Estimates, from a fitted model

# ML-estimated Debye temperature [kelvin]; ML-estimated thermal expansion coefficient [10⁻⁶/K]; ML-estimated compression modulus [GPa]; ML-estimated thermal conductivity [W/(m K)]
RbLiPHO3 = 312 28.8 29.0 1.22
Pd2SbSn = 203 15.1 106 21.6
Zr4Cu2C = 281 9.3 130 3.78
YBiTe = 210 14.7 64 14.6
Zn0.9Re0.1 = 299 18.6 103 21.0
Co3Sr15In10 = 188 19.8 32.3 0.89
Cd2NiS3 = 238 9.3 65 1.75
Sr2CaTe0.5W0.5O6 = 428 10.6 122 2.04
Ba2Mg2CdAs2O2 = 288 14.2 60 1.91
Ce3ZrP5 = 315 12.1 90 2.36
HfGePd2 = 212 12.7 156 8.3
Nb3AsSe3 = 281 10.5 89 2.41
VTiTe0.3Zr0.7 = 287 8.6 114 6.8
LaNi2SnAs = 293 14.5 105 15.5
KZrSN = 409 13.2 82 4.24
SrGeLi3 = 311 26.9 25.9 4.59